Machine-learning estimates, not calculations

formula  functional  remark  W_sep [J m⁻²]
NiAs(10-10)/cubic C(110) stack  surrogate r²SCAN+rVV10  this method failed a lab check: work of separation  2.37
V(110)/LaB6(111) stack  surrogate r²SCAN+rVV10  this method has passed no lab check, and failed one on pairs that react  3.64
Fd-3m HfMo2(111) on P-31c Ti3O(0001)  surrogate r²SCAN+rVV10  -  5.83
Ge(110)/PtP2(100) stack  surrogate r²SCAN+rVV10  -  2.17
YB2(10-11)/ZrS(001) stack  surrogate r²SCAN+rVV10  -  1.37
Ir(100)/Zr5Te6(10-11) stack  surrogate r²SCAN+rVV10  -  3.06
Fd-3m Bi2Ru2O7(110) on Pm-3m LaPd3(110)  surrogate r²SCAN+rVV10  -  2.4
Pb(100)/Ca(100) stack  surrogate r²SCAN+rVV10  -  1.36
Sc(0001) on OsO2(101) (rutile structure)  surrogate r²SCAN+rVV10  this method has passed no lab check, and failed one on pairs that react  5.82
P63/mmc Ti2AlC(0001) on Pm-3n Nb3Au(110)  surrogate r²SCAN+rVV10  -  4.25
CdSnAs2(100)/GaTe(20-1) stack  surrogate r²SCAN+rVV10  -  0.19
Fm-3m Ca(111) on P63/mmc Ti3Al(0001)  surrogate r²SCAN+rVV10  -  2.16
Pt(110)/RuS2(100) stack  surrogate r²SCAN+rVV10  this method failed a lab check: work of separation  2.54
Pm-3n Mo3Si(110) on Fm-3m BaF2(110)  surrogate r²SCAN+rVV10  this method failed a lab check: work of separation  1.12
SnO(001)/PbS(100) stack  surrogate r²SCAN+rVV10  -  0.32
V(110)/IrO2(101) stack  surrogate r²SCAN+rVV10  this method has passed no lab check, and failed one on pairs that react  6.3